A fitted model's guesses for possibly hypothetical materials

compound & symmetry & system & functional & remark & result \\
\hline
Ag$_2$GeSnS$_4$ & I$\bar{4}$ & Mn incorporated on the Sn sublattice (Mn$_{Sn}$) & ML-HSE & further charges may be stable & transition level above valence band (0/-1) 1.22 eV \\
Ca2PdAl3 & P6/mmm & neutral Ca vacancy, Ca-rich & ML-r²SCAN & - & formation energy 2.56 eV \\
ZrSn2P2O3 & Cmcm & - & ML-r²SCAN & - & static dielectric constant 20.8 \\
ZnGeF$_4$ & P2$_1$ & - & ML-r²SCAN & - & static dielectric constant 9.8 \\
a-Bi$_2$O$_3$–B$_2$O$_3$–TeO$_2$ (43.4 mol% Bi$_2$O$_3$, 20.5 mol% B$_2$O$_3$, 36.1 mol% TeO$_2$) & - & - & ML-r²SCAN with HSE06's shift & a learned potential made the glass; this method failed a lab check & estimated Tauc gap 3.62 eV \\
Pnma Ca$_2$SiO$_4$(010)/P6$_3$mc BeO(0001)A & - & - & ML-r²SCAN+rVV10 with HSE06 band edges & - & valence offset (film less substrate) 1.10 eV \\
Li8CuN3 & P-1 & temperature: 300 & ML-r²SCAN & - & mean lattice thermal conductivity with one isotope of each element at 300 K by the Boltzmann equation in r2SCAN 4.0 W/(m K) \\
NH$_4$VBr$_3$ & P6$_3$ & H on the N site (H$_{N}$) & ML-HSE & further charges may be stable & transition level above valence band (+1/0) 1.31 eV \\